{"compound": "HfIr3 on 6H-SiC(000-1)", "method": "ML-r2SCAN with HSE06 band edges", "remark": "this method failed a lab check", "n-type Schottky barrier [eV]": 1.1}
{"compound": "amorphous N95Al5 oxide", "method": "ML-r²SCAN", "remark": "a learned potential made the glass", "static relative permittivity": 6.9}
{"compound": "triclinic ZrGe8Si3S24", "space_group": "P1, no. 1", "system": "(100) surface plane", "method": "ML-r2SCAN+rVV10", "surface energy σ [J/m²]": 0.5}
{"compound": "monoclinic CsAsBr4", "space_group": "C2/m, no. 12", "method": "ML-HSE", "estimated bandgap [eV]": 3.2}
{"compound": "orthorhombic GeSiN2", "space_group": "Pna21, no. 33", "method": "ML-r²SCAN", "static k value": 10}
{"compound": "cubic ScNiSb", "space_group": "F-43m, no. 216", "system": "antimony monovacancy (VSb), growth conditions giving the lowest defect formation energy", "method": "ML-r2SCAN with HSE06 band edges", "remark": "further charges may be stable", "formation energy (EF = Eg/2) [eV]": 3.6}
{"compound": "amorphous As oxynitride with 32% N", "method": "an ML model of a learned potential", "dens. [g/cc]": 4.0}
{"compound": "Zn3CaO4", "space_group": "Cmmm", "system": "(021) surface", "method": "ML-r²SCAN", "surface energy σ [J/m²]": 0.8}
{"compound": "LuBi2O4Cl", "space_group": "P4/mmm", "method": "ML-r²SCAN", "enthalpy of formation [eV/atom]": -2.2}
{"compound": "monoclinic Li2Si2BPd4", "space_group": "P2, no. 3", "system": "(10-1) surface plane", "method": "ML-r²SCAN", "workfunction [eV]": 3.9}
{"compound": "amorphous Si72Ti16Al12 oxynitride with 12% N", "method": "ML-r²SCAN", "remark": "a learned potential made the glass", "energy of formation (E_form) [eV/atom]": -2.7}
{"compound": "hexagonal beryllium oxide (BeO)", "space_group": "P63mc, no. 186", "system": "beryllium self-interstitial (Be_{i})", "method": "ML-DD-RSH-CAM", "remark": "further charges may be stable", "(+/0) CTL above the VBM [eV]": 7.8}
{"compound": "Ba3Li4Ag2Pb3F24", "space_group": "P21/c", "method": "ML-r²SCAN", "enthalpy of formation [eV/atom]": -2.8}
{"compound": "monoclinic Tl4PdBr6", "space_group": "Cm, no. 8", "method": "ML-HSE", "estimated bandgap [eV]": 1.9}
{"compound": "monoclinic strontium fluoroberyllate (SrBeF4)", "space_group": "P21/c, no. 14", "system": "fluorine monovacancy (VF)", "method": "ML-HSE", "remark": "further charges may be stable", "(0/-) CTL above the VBM [eV]": 8.5}
{"compound": "hexagonal scandium (Sc)", "space_group": "P63/mmc, no. 194", "system": "P as a dilute alloying solute", "method": "ML-r²SCAN", "heat of solution ΔH_sol from the pure element [eV]": -2.3}
{"compound": "amorphous Ga15As6Si12S67", "method": "ML-r2SCAN+D3", "remark": "a learned potential made the glass", "energy of formation (E_form) [eV/atom]": -0.5}
{"compound": "BaSnO3/KNbO3 heterojunction, pseudomorphic on CaZr0.5Sn0.5O3(001)", "method": "an ML model of a dielectric-dependent hybrid+SOC", "remark": "this method failed a lab check", "ΔEv (first layer relative to the second layer) [eV]": -0.6}
{"compound": "cubic tin (Sn)", "space_group": "Fd-3m, no. 227", "system": "In as a dilute alloying solute", "method": "ML-r²SCAN", "heat of solution ΔH_sol from the pure element [eV]": 0.2}
{"compound": "orthorhombic Hf2MgN", "space_group": "Immm, no. 71", "method": "ML-revTPSS", "estimated bandgap [eV]": 0.0}
{"compound": "rhombohedral La3YO6", "space_group": "R-3, no. 148", "system": "bismuth substituting for oxygen (BiO), growth conditions giving the lowest defect formation energy", "method": "ML-r2SCAN with HSE06 band edges", "remark": "further charges may be stable", "formation energy (EF = Eg/2) [eV]": 2.6}
{"compound": "hexagonal NaSm3GeS7", "space_group": "P63, no. 173", "method": "ML-r²SCAN", "electronic part of the relative permittivity (εel)": 6.4}
{"compound": "orthorhombic Ba3ScSb3", "space_group": "Pnma, no. 62", "method": "ML-r2SCAN+rVV10", "hole effective mass [mₑ]": 1.2}
{"compound": "Li3V5Ge3P6O33", "space_group": "P2/c", "system": "(110) surface, from the bulk band edges", "method": "ML-r2SCAN+U", "VBM depth below vacuum [eV]": 6.8}
{"compound": "CaBi2O5", "space_group": "Pbca", "system": "O migration by the vacancy mechanism, charge: -2, path: the easiest", "method": "ML-HSE06 on a learned potential's paths", "migration energy [eV]": 0.6}
{"compound": "CaBiO3", "space_group": "C2/m", "system": "O vacancy", "method": "ML-r2SCAN with HSE06 band edges", "remark": "further charges may be stable", "(+/0) CTL above the VBM [eV]": 0.8}
{"compound": "hexagonal Ag3BiF8", "space_group": "P-62m, no. 189", "method": "ML-r²SCAN", "bulk modulus B0 [GPa]": 70}
{"compound": "rhombohedral Ba2Mg3AlBi2Rh4", "space_group": "R-3m, no. 166", "method": "ML-r²SCAN", "G-modulus [GPa]": 26}
{"compound": "ReO3/β-Ga2O3(100) Schottky junction", "method": "ML-r2SCAN with HSE06 band edges", "remark": "this method failed a lab check", "n-type Schottky barrier [eV]": 2.2}
{"compound": "rhombohedral NaAg3Ge4Mn3S12", "space_group": "R3c, no. 161", "method": "ML-r2SCAN+rVV10", "estimated bandgap [eV]": 1.5}
{"compound": "tetragonal Fe6Co5", "space_group": "I4/mmm, no. 139", "method": "ML-r²SCAN", "estimated bandgap [eV]": 0.0}
{"compound": "NbPtSi/InAlP2(110) Schottky junction", "method": "ML-r2SCAN with HSE06 band edges", "remark": "this method failed a lab check", "n-type Schottky barrier [eV]": 1.1}